Estimated by a model fitted to DFT

Compound, Method, Remark, Work per unit area to separate the interface into two free surfaces [J/m²]
Fm3̄m Li₂S(111) with a Pnma PdSi(101) overlayer, ML-estimated r2SCAN+rVV10, this method failed a lab check: work of separation, 0.6